Neural-network predictions for possibly hypothetical materials

ML-HSE run on F10HLiMn3V (space group No. 2) finished: optical permittivity ε_opt = 2.2
ML-HSE run on ordered KSn0.5Ge0.5Br2F3 (space group No. 2) finished: optical permittivity ε_opt = 2.5
ML-r2SCAN+U and HSE06 run on F25Fe3In2Rb10 (space group No. 119) finished: optical permittivity ε_opt = 2.1
ML-HSE run on Be2Bi4MgS12Tm2 (space group No. 1) finished: optical permittivity ε_opt = 7.7
ML-r2SCAN and r2SCAN+rVV10 run on Sr3P2 (space group Ia-3) finished: optical permittivity ε_opt = 5.5
ML-PBEsol+U run on barium cuprate (space group No. 63) finished: optical permittivity ε_opt = 5.8
ML-r²SCAN run on B3BaLa3O12Sr2 (space group No. 160) finished: r2SCAN high-frequency relative permittivity = 3.6
ML-r²SCAN run on Cl4Hg3O (space group No. 198) finished: optical permittivity ε_opt = 4.0
ML-r²SCAN run on O6SbScTi (space group No. 149) finished: optical permittivity ε_opt = 4.8
ML-r²SCAN run on AlFeGa2 (space group No. 84) finished: r2SCAN high-frequency relative permittivity = 21
ML-r²SCAN run on CdIn2O4 (space group Pnma) finished: optical permittivity ε_opt = 4.9
ML-r²SCAN run on BiO6TeV (space group No. 113) finished: r2SCAN high-frequency relative permittivity = 5.7
ML-r²SCAN run on AlBr6CuNi (space group No. 146) finished: r2SCAN high-frequency relative permittivity = 4.2
ML-HSE run on Rb2ZrCu3AgF13 (space group P-1) finished: optical permittivity ε_opt = 2.3
ML-HSE run on TlU3O9 (space group Cmmm) finished: optical permittivity ε_opt = 4.5
ML-r²SCAN run on boron oxide (space group No. 33) finished: optical permittivity ε_opt = 2.9
ML-r2SCAN and r2SCAN+rVV10 run on lithium thiogallate (space group No. 122) finished: optical permittivity ε_opt = 4.6
ML-HSE06, on the structure from r2SCAN+U run on BaEu2O8V2 (space group No. 166) finished: ion-clamped dielectric constant from the HSE06 hybrid functional = 4.7
ML-r²SCAN run on AuBSe2 (space group No. 122) finished: optical permittivity ε_opt = 11
ML-HSE run on zinc gallium selenide (space group No. 5) finished: optical permittivity ε_opt = 6.5
ML-r²SCAN run on GdNaO2 (space group No. 166) finished: optical permittivity ε_opt = 3.5
ML-HSE run on BiIn3Te4 (space group No. 9) finished: optical permittivity ε_opt = 13
ML-r²SCAN run on MoNaO2 (space group No. 166) finished: optical permittivity ε_opt = 4.9
ML-r²SCAN run on Ca4LiMg2S8Y (space group No. 12) finished: r2SCAN high-frequency relative permittivity = 4.9